Approximate values from a learned model

1. Ca-Pd-Au compound Ca4Pd5Au (space group P4/mmm): ML-DFT (r2SCAN) plasma frequency ωp 4.14 eV
2. Fe4 Ge8 O24 Sn1 Zn3 (space group P-1), T/K = 300: ML-r2SCAN+U isotope-pure lattice thermal conductivity (LTC) 2.85 W m⁻¹ K⁻¹
3. Ni-Pd compound Ni7Pd (space group Fm-3m), Ni/Pd site exchange, charge: 0: ML-DFT (r2SCAN) formation energy of a close antisite pair -0.18 eV
4. Au(001) on Li2O(111) (antifluorite structure): ML-r2SCAN+rVV10 with HSE06 band edges φBn 5.16 eV
5. yttrium hydride oxide (space group Pnma): ML-DFT (r2SCAN) me* 0.89 m_0
6. Br4 Cl1 Mo1 (space group P-1): ML-r2SCAN+U+rVV10 me* 2.47 m_0
7. SrZrO3–SrSnO3 heterointerface, coherently strained to (001)-oriented SrZrO3: an ML model of a dielectric-dependent hybrid with spin–orbit coupling (remark: this method failed a lab check) conduction band offset ΔEc (positive if lower in SrZrO3) -2.00 eV
8. 1L ZrNCl in contact with Td-WTe2: ML-r2SCAN+rVV10 ideal work of separation (unrelaxed) 0.22 J m-2